the Al0.8125Ga0.1875N–In0.0625Al0.1875Ga0.75N heterointerface, pseudomorphic on Al0.1875Ga0.8125N(0001) was studied in ML-HSE06+SOC (remark: this method failed a lab check), where its valence band offset of the first layer with respect to the second layer equals -0.45 eV.

Within ML-HSE06+SOC, the Zn0.25Cd0.75Se–Zn0.125Cd0.5Mg0.375S0.9375Se0.0625 heterointerface, pseudomorphic on Zn0.25Cd0.75Se(001) (remark: this method failed a lab check) is found to have a valence band offset of the first layer with respect to the second layer of 0.62 eV.

the InP0.875Sb0.125–In0.1875Ga0.8125As0.5Sb0.5 heterointerface, pseudomorphic on InP(001) was studied in ML-HSE06+SOC (remark: this method failed a lab check), where its valence band offset of the first layer with respect to the second layer equals -0.52 eV.

the In0.5625Ga0.4375Sb–In0.125Al0.875As heterointerface, pseudomorphic on InP(001) was studied in ML-HSE06+SOC (remark: this method failed a lab check), where its valence band offset of the first layer with respect to the second layer equals 1.41 eV.

Ge0.875Sn0.125/ZnS0.125Se0.625Te0.25 on Si(001) was studied in ML-HSE06+SOC (remark: this method failed a lab check), where its valence band offset of the first layer with respect to the second layer equals 1.37 eV.

Within ML-HSE06+SOC, the AlAs0.0625Sb0.9375–Al0.375Ga0.625Sb heterointerface, pseudomorphic on InP(001) (remark: this method failed a lab check) is found to have a valence band offset of the first layer with respect to the second layer of -0.34 eV.

Within ML-HSE06+SOC, the In0.4375Al0.5625As–Al0.25Ga0.75As0.375P0.625 heterointerface, pseudomorphic on In0.3125Al0.6875As(001) (remark: this method failed a lab check) is found to have a valence band offset of the first layer with respect to the second layer of -0.12 eV.

Within ML-HSE06+SOC, In0.25Al0.75P/In0.0625Al0.9375P0.625Sb0.375 on AlAs0.875P0.125(001) (remark: this method failed a lab check) is found to have a valence band offset of the first layer with respect to the second layer of -0.90 eV.

the Si0.8125Ge0.1875–Ge0.9375Sn0.0625 heterointerface, pseudomorphic on Si(001) was studied in ML-HSE06+SOC (remark: this method failed a lab check), where its valence band offset of the first layer with respect to the second layer equals -1.00 eV.

Within ML-HSE06+SOC, the GaAs0.6875Sb0.3125–Zn0.8125Cd0.1875S0.5625Se0.4375 heterointerface, pseudomorphic on GaAs(001) (remark: this method failed a lab check) is found to have a valence band offset of the first layer with respect to the second layer of 1.63 eV.

the Al0.125Ga0.875N–In0.3125Al0.4375Ga0.25N heterointerface, pseudomorphic on GaN(0001) was studied in ML-HSE06+SOC (remark: this method failed a lab check), where its valence band offset of the first layer with respect to the second layer equals -0.19 eV.

the In0.9375Ga0.0625As0.1875P0.8125–In0.5Al0.5As0.0625P0.9375 heterointerface, pseudomorphic on InP(001) was studied in ML-HSE06+SOC (remark: this method failed a lab check), where its valence band offset of the first layer with respect to the second layer equals 0.18 eV.

GaAs0.75Sb0.25/In0.6875Ga0.3125As0.5P0.5 on InP(001) was studied in ML-HSE06+SOC (remark: this method failed a lab check), where its valence band offset of the first layer with respect to the second layer equals 0.48 eV.

the Si0.625Ge0.375–Si0.75Ge0.25 heterointerface, pseudomorphic on GaAs(110) was studied in ML-HSE06+SOC (remark: this method failed a lab check), where its valence band offset of the first layer with respect to the second layer equals 0.08 eV.

In0.25Al0.75N/In0.0625Al0.1875Ga0.75N on GaN(10−10) was studied in ML-HSE06+SOC (remark: this method failed a lab check), where its valence band offset of the first layer with respect to the second layer equals -0.18 eV.

Within ML-HSE06+SOC, the GaP0.125Sb0.875–Al0.5Ga0.5As0.5Sb0.5 heterointerface, pseudomorphic on InP(001) (remark: this method failed a lab check) is found to have a valence band offset of the first layer with respect to the second layer of 0.57 eV.

Within ML-HSE06+SOC, the In0.25Ga0.75As0.6875Sb0.3125–In0.5Al0.5P heterointerface, pseudomorphic on In0.6875Ga0.3125P(001) (remark: this method failed a lab check) is found to have a valence band offset of the first layer with respect to the second layer of 1.17 eV.

the In0.5Ga0.5As0.5625P0.4375–Al0.75Ga0.25As heterointerface, pseudomorphic on Si0.625Ge0.375(001) was studied in ML-HSE06+SOC (remark: this method failed a lab check), where its valence band offset of the first layer with respect to the second layer equals 0.34 eV.

Within ML-HSE06+SOC, GaAs/Al0.9375Ga0.0625Sb on GaAs(001) (remark: this method failed a lab check) is found to have a valence band offset of the first layer with respect to the second layer of -0.74 eV.

InAs0.125P0.875/Zn0.3125Cd0.6875S0.4375Se0.5625 on InP(001) was studied in ML-HSE06+SOC (remark: this method failed a lab check), where its valence band offset of the first layer with respect to the second layer equals 0.62 eV.

the Zn0.5Cd0.5S–Zn0.875Cd0.125S0.0625Se0.9375 heterointerface, pseudomorphic on InP(001) was studied in ML-HSE06+SOC (remark: this method failed a lab check), where its valence band offset of the first layer with respect to the second layer equals -0.52 eV.

Within ML-HSE06+SOC, In0.375Al0.625P/In0.375Ga0.625P on InP(001) (remark: this method failed a lab check) is found to have a valence band offset of the first layer with respect to the second layer of -0.34 eV.

Cd0.0625Mg0.9375S/Si0.59375Ge0.28125Sn0.125 on InP(110) was studied in ML-HSE06+SOC (remark: this method failed a lab check), where its valence band offset of the first layer with respect to the second layer equals -2.24 eV.

Within ML-HSE06+SOC, the In0.0625Al0.9375As–In0.1875Al0.8125As0.625Sb0.375 heterointerface, pseudomorphic on In0.625Al0.375As(001) (remark: this method failed a lab check) is found to have a valence band offset of the first layer with respect to the second layer of -0.32 eV.